Surrogate-model predictions

a film of Sr2Ge(001) (Pnma) on AgAlS2(110) (I-42d) was studied in estimated r²SCAN+rVV10, where its ideal work of separation equals 1.16 J m-2. Within estimated r²SCAN+rVV10, Cd(0001)/fluorite-structured CeO2(111) (remark: this method failed a lab check: a work of adhesion's change between two substrates) is found to have an ideal work of separation of 0.79 J m-2.